{"formula": "Al2Ag3Ba", "sg": "P6/mmm", "case": "(11-22) surface", "xc": "ML-r²SCAN", "work function [eV]": 3.19}
{"formula": "Ag3Ga2", "sg": "P-3m1", "case": "(10-14) surface", "xc": "ML-r²SCAN", "work function [eV]": 4.37}
{"formula": "Sc7CCl12", "sg": "R3", "case": "(11-23) surface", "xc": "ML-r²SCAN+rVV10", "work function [eV]": 3.68}
{"formula": "Pd5Al3Ca2", "sg": "I4/mmm", "case": "(110) surface", "xc": "ML-r²SCAN", "work function [eV]": 3.73}